Surrogate-model predictions (not simulated directly).

Crystal	Symmetry	Case	Method	Remark	Result
BaFeSbF(110) surface	No. 129	from the bulk band edges	ML-DFT-HSE06	-	ionization energy 3.54 eV
Al(111) (Fm-3m) on a PbTe(100) (Fm-3m) substrate	-	-	ML-r2SCAN+rVV10 with HSE06 band edges	this method failed a lab check	electron barrier -0.34 eV
Hg2Ti2O2(SO4)2·H2O	Pbcm	-	ML-DFT-r2SCAN	-	mean electron effective mass 2.9 m_e
MnNiGe	P-62m	(10-10) surface	ML-DFT-r2SCAN	-	work function 4.46 eV
Ti3B4N(10-14) surface	No. 194	-	ML-DFT-r2SCAN	-	surface energy 3.15 J/m2
Ca3LaY3Mg6Ni	No. 12	-	ML-DFT-r2SCAN	-	plasma frequency 2.42 eV
K2HfH6	No. 189	-	ML-DFT-r2SCAN	-	mean electron effective mass 1.65 m_e
CsTl2CaCl5	No. 71	-	ML-r2SCAN+rVV10	-	hole mass 1.38 m_e